Estimates for ideal, clean interfaces

1. hexagonal YCu5(10-10)/hexagonal AlTi4N3(0001) interface: ML-estimated r2SCAN+rVV10 work of separation 3.64 J/m²
2. W(111) (Im-3m)/tetragonal WO3(001) interface: ML-estimated r2SCAN+rVV10 (remark: this method failed a lab check: work of separation) work of separation 1.65 J/m²
3. hexagonal WSe2(0001)/trigonal Ag2BaS2(0001) interface: ML-estimated r2SCAN+rVV10 work of separation 0.5 J/m²
4. Pm-3m VIr3(110) on Fm-3m Rh2P(110): ML-estimated r2SCAN+rVV10 work of separation 4.6 J/m²
5. cubic LuMg(100)/tetragonal Hf2Si(211) interface: ML-estimated r2SCAN+rVV10 work of separation 2.7 J/m²
6. cubic Nb3Pt(110)/HfO2(110) (Pca21) interface: ML-estimated r2SCAN+rVV10 (remark: this method failed a lab check: work of separation) work of separation 2.99 J/m²
7. cubic LaS(100)/cubic Bi4Si3O12(110) interface: ML-estimated r2SCAN+rVV10 (remark: this method failed a lab check: work of separation) work of separation 1.14 J/m²
8. cubic BaMoO3(100)/trigonal Pr2O2S(01-11) interface: ML-estimated r2SCAN+rVV10 (remark: this method failed a lab check: work of separation) work of separation 1.64 J/m²